Machine-learning estimates, not calculations

With ML-predicted r2SCAN, we obtain for Cr(i) with charge 0 in Hf0.5Zr0.5O2 in hafnia's polar orthorhombic form, with Hf and Zr in alternate (001) planes a kinetic barrier to long-range diffusion of 1.91 eV.
With surrogate HSE06, we obtain for a nearest-neighbor pair of substitutional Ti on the C sublattice and Sc replacing a Si atom in 4H-SiC (P63mc) a binding energy (positive if they attract) (Fermi level at mid-gap) of 0.33 eV.
Calculations on the F_Sb substitutional defect immediately neighbouring Cl substituting for Sb in cubic GaSb with ML-HSE06 (remark: shallow levels aren't counted) yield a ε(0/-1) − E_V of 0.74 eV.
With ML-HSE06, we obtain for Mg-site Ge with an adjacent Mg vacancy in the 0 charge state in MgO (rock-salt) a migration barrier of 2.57 eV.
With ML-estimated HSE06, we obtain for the O_N-Sn_B pair in cubic BN (remark: shallow levels aren't counted) a (+1/0) level measured from the valence band maximum of 3.37 eV.
With ML-estimated HSE06, we obtain for beryllium substituting for indium paired with a Li_i interstitial in cubic In2O3 a pair binding energy for a Fermi level at the conduction band's bottom of 0.98 eV.
Calculations on S on O's site next to a vacancy of Sc in bixbyite Sc2O3 with ML-predicted HSE06 yield a binding energy (positive if they attract) (S_O(+2) + v_Sc(+1) → S_O–v_Sc(+3)) of 6.38 eV.
Calculations on the first-neighbour pair formed by a single Ni interstitial and As substituting for O in monoclinic ZrO2 (P21/c) with ML-predicted HSE06 yield a charge-conserving binding energy for As_O(-1) + Ni_i(-2) → As_O–Ni_i(-3) of 0.49 eV.